Output of a DFT surrogate for real and hypothetical materials

## SbH12C15N3O4 [No. 2]
ML-r2SCAN meta-GGA results
remark: without LO-TO splitting
top zone-centre optical mode: 3271 cm⁻¹

## CsCe6CI6O6 [No. 164]
ML-r2SCAN+rVV10 results
remark: without LO-TO splitting
top zone-centre optical mode: 828 cm⁻¹

## ZrIn6Mo [No. 139]
ML-r2SCAN meta-GGA results
remark: without LO-TO splitting
top zone-centre optical mode: 217 cm⁻¹

## Sr2InV3O11 [No. 2]
ML-r2SCAN meta-GGA results
remark: without LO-TO splitting
top zone-centre optical mode: 949 cm⁻¹

## Sr10CaSc2TiAg2O18 [No. 1]
ML-r2SCAN meta-GGA results
remark: without LO-TO splitting
top zone-centre optical mode: 623 cm⁻¹

## RaPbHf2Se2S4 [No. 31]
ML-HSEsol results
remark: without LO-TO splitting
top zone-centre optical mode: 383 cm⁻¹

## Y6UBe6O18 [C2/c]
ML-r2SCAN meta-GGA results
remark: without LO-TO splitting
top zone-centre optical mode: 941 cm⁻¹

## Sc2MnO2Se2 [No. 36]
ML-r2SCAN meta-GGA results
remark: without LO-TO splitting
top zone-centre optical mode: 552 cm⁻¹